Estimated by a model fitted to DFT

Pm-3m NiAl(110) on C2/c Li3TaO4(001)
functional: surrogate r2SCAN+rVV10
remark: this method failed a lab check: work of separation
work of separation W_sep: 1 J/m^2

Pnma LaGaO3(001) on Pmmm KAuO2(001)
functional: surrogate r2SCAN+rVV10
work of separation W_sep: 0.3 J/m^2

film of Fm-3m KF(100) on I4/mmm Ca4Bi2O(001)
functional: surrogate r2SCAN+rVV10
work of separation W_sep: 0.5 J/m^2

film of Pnma PtGe(001) on I-4 BAsO4(100)
functional: surrogate r2SCAN+rVV10
remark: this method failed a lab check: work of separation
work of separation W_sep: 0.5 J/m^2

film of R-3m PtCoO2(01-12) on C2/m BaBiO3(111)
functional: surrogate r2SCAN+rVV10
remark: this method failed a lab check: work of separation
work of separation W_sep: 1.4 J/m^2

film of P6_3/mmc PtSb(10-11) on F-43m CdTe(100)
functional: surrogate r2SCAN+rVV10
remark: this method failed a lab check: work of separation
work of separation W_sep: 1 J/m^2

Ti(0001) on SrO(001)
functional: surrogate r2SCAN+rVV10
remark: this method failed a lab check: a work of adhesion's change between two substrates
work of separation W_sep: 1.5 J/m^2

film of Pm-3m TiRe(111) on Pm-3m Pd3Sn(111)
functional: surrogate r2SCAN+rVV10
work of separation W_sep: 3.7 J/m^2

film of P6/mmm YCu5(0001) on Pm-3m FeNi3(111)
functional: surrogate r2SCAN+rVV10
work of separation W_sep: 3.9 J/m^2

film of Fm-3m InTe(111) on Pm-3m FeNi3(111)
functional: surrogate r2SCAN+rVV10
work of separation W_sep: 2 J/m^2

film of I4/mcm W5Si3(100) on Pna2_1 BeSiN2(010)
functional: surrogate r2SCAN+rVV10
remark: this method failed a lab check: work of separation
work of separation W_sep: 2.2 J/m^2

Cmce Ga(100) on Fdd2 Sr3As4(010)
functional: surrogate r2SCAN+rVV10
remark: this method failed a lab check: work of separation
work of separation W_sep: 0.9 J/m^2